None of the values below was calculated or measured; each is a machine-learned estimate of what the named method would yield. Some random noise has been added.

What does surrogate r2SCAN+rVV10 give for the relaxed separation work (lower of the values for leaving the impurity on the film or on the substrate) of Ta-ended TaN(10-12) (tungsten carbide structure) coated with W(110), with N at 0.17 monolayer coverage at the boundary (remark: this method has passed no lab check, and failed one on pairs that react)? 4.3 J/m².
The value we adopt for the surrogate r2SCAN bulk-to-interface segregation energy of interstitial Ni at the interface that Si(001) forms with PtGe2 (remark: an idealized interface) is -1.19 eV.
For the B_Ge substitutional defect sitting between the CuSe2 (relaxed from COD 4105298) film and the Ge(111) surface (remark: an idealized interface), the surrogate r2SCAN segregation energy (final minus initial energy as the dopant leaves the semiconductor interior for the best interface site) is about -0.66 eV.
The surrogate r2SCAN data give the segregation energy for substitutional N on the Si site at the interface that Si(111) forms with Hf3Si2 (remark: an idealized interface) as -3.2 eV.
For the binding energy for interstitial Au and H on the O sublattice side by side in rhombohedral LaAlO3 (remark: all defects neutral), the surrogate HSE06 value is 2.4 eV.
The surrogate HSE06 functional places the binding energy for a defect pair in θ-Al2O3 with the Mg_Al substitutional defect next to an interstitial N atom (remark: all defects neutral) at 1.6 eV.
Using surrogate HSE06, we find that the total binding energy (energy released on assembling the neutral cluster from isolated neutral defects) for a monovacancy with two Sn and one Bi substituted in its first shell in Si is about 3.1 eV.
The segregation energy (minimum dopant energy over interface sites minus its energy within the semiconductor) for one H atom in an interstitial position at the buried interface of Al (fcc)-covered SiGe(001) (remark: an idealized interface), according to surrogate r2SCAN, is about -1.0 eV.
Density functional theory with surrogate r2SCAN puts the relaxed separation work for the Ta(110)/β-gallia-type Al2O3(100) junction incorporating Cl at 1 monolayer coverage (remark: not checked against measurements) at about 0.04 J/m².
Turning to an interstitial S atom at the boundary between Si(001) and a film of amorphous Al2Hf2O7 (remark: an idealized interface; a learned potential made the glass), the surrogate r2SCAN bulk-to-interface segregation energy amounts to -2.4 eV.
The surrogate r2SCAN result for the segregation energy per atom (most stable interface position minus a position inside the semiconductor) of an interface between amorphous Al0.5Ca0.5O0.91N0.23 and Si3Ge(001) containing one Hf atom in an interstitial position (remark: an idealized interface; a learned potential made the glass) is about -2.8 eV.
What does surrogate r2SCAN+rVV10 give for the relaxed separation work (lower of the values for leaving the impurity on the film or on the substrate) of Os(0001) on rutile-type GeO2(110) with 1.3e15 atoms/cm² of Cl trapped beneath the film (remark: this method failed a lab check: a work of adhesion's change between two substrates)? 0.5 J/m2.
The entry for Rh(001) bonded to bixbyite-type In2O3(110) with F at 0.95 monolayer coverage in between (remark: not checked against measurements) records the surrogate r2SCAN relaxed work of adhesion as about 0.5 J/m².
Turning to interstitial Au with Mn on the W sublattice as its nearest neighbour in bulk 2H-WS2, the surrogate HSE06 pair dissociation energy (energy needed to split the neutral pair into isolated neutral defects) amounts to 1.04 eV.
[surrogate HSE06] The pair binding strength (energy by which the neutral pair lies below its separate neutral constituents) for the nearest-neighbour pair of interstitial Ru and the Sb-on-Ce substitution in fluorite CeO2 is 2.79 eV.
Evaluating the defect binding energy (pair and separate parts all uncharged, positive means bound) for Y at a site normally held by Ge and one Bi atom in place of a host Si atom in adjacent positions in the SiGe, ordered as zinc blende (the real alloy is random) lattice with surrogate HSE06 gives 2.5 eV.
